Estimates, from a fitted model

- the cerium cobalt germanide Ce7Co2Ge4: ML-estimated volume per atom V₀ ~ 23.8 Å³
- Ba3BPSe7: ML-estimated band-gap energy ~ 1.9 eV